# Approximate values from a learned model for possibly hypothetical materials (not first-principles results)

[ML-DFT-r2SCAN] cubic Cs2KLuCl6 (space group Fm-3m): r2SCAN electronic dielectric constant = 2.6
[ML-DFT-HSE06] orthorhombic ZnFeF4 (space group Cmmm): high-frequency dielectric constant = 2.3